# Machine-learning estimates for known or invented materials

## hexagonal MgNi2In(10-12) surface in P6_3/mmc, no. 194
ML-r2SCAN results
surface formation energy: 1.26 J m⁻²

## orthorhombic Gd2(CN2)NBr(221) surface in Cmmm, no. 65
ML-r2SCAN results
surface formation energy: 0.70 J m⁻²

## tetragonal YPmAu4 in P4/mmm, no. 123
ML-r2SCAN results
modulus of rigidity (G): 34.3 GPa

## tetragonal Cs9Ba2Be5Cl23 in I4/mcm, no. 140
ML-HSE06 results
predicted band gap: 6.69 eV

## monoclinic C3H6N10O2 in Pc, no. 7
ML-r2SCAN+rVV10 results
hole effective mass: 9.4 m_0

## tetragonal BaInI2F in P4/nmm, no. 129, H_i center
an ML model of the study of a defect (r2SCAN, against HSE06's band edges) results
remark: further charges may be stable
ΔE_f of the defect at midgap under optimal growth conditions for its formation: 1.70 eV

## junction between MgS and GaSb0.375As0.625 on GaAs(001)
ML-HSE06 + spin-orbit coupling results
remark: this method failed a lab check
barrier height for holes going from MgS to GaAs0.625Sb0.375: -2.49 eV

## tetragonal Al2VO4(103) surface in I4_1/amd, no. 141
ML-r2SCAN results
surface formation energy: 1.71 J m⁻²

## monoclinic Ba6Sc2Al4O15 in Cc, no. 9
ML-r2SCAN results
bulk modulus B_0: 101 GPa

## monoclinic Cs2KAcCl6 in C2/m, no. 12
ML-r2SCAN+rVV10 results
hole effective mass: 5.6 m_0

## orthorhombic LaIn2Sn2 in Cmcm, no. 63
ML-r2SCAN+rVV10 results
predicted band gap: 0.00 eV

## amorphous As24Ge8Si8S60
ML-r2SCAN+D3 results
remark: a learned potential made the glass
predicted E_gap (excl. tail states): 2.30 eV

## junction between Pb0.5Sr0.5HfO3 and SrZrO3 on Ba0.5Pb0.5Hf0.5Ti0.5O3(001)
an ML model of a dielectric-dependent hybrid + spin-orbit coupling results
remark: this method failed a lab check
barrier height for electrons going from Sr0.5Pb0.5HfO3 to SrZrO3: 0.50 eV

## tetragonal TiAu5Zn4 in P4/mmm, no. 123
ML-r2SCAN results
ω_p: 6.63 eV

## triclinic Li8MgO6(001) surface in P-1, no. 2
ML-r2SCAN results
ionization potential (IP): 3.81 eV

## Zr3CoRh2 in Cmmm
ML-r2SCAN results
modulus of rigidity (G): 43.1 GPa